# Learned estimates of DFT results for materials that may not exist (not calculations)

At the ML-r²SCAN+rVV10 with HSE06 band edges level, Pnnm InS (010) covered by P6_3/mmc C (0001) (remark: this method failed a lab check) shows a p-type barrier height of 1.86 eV.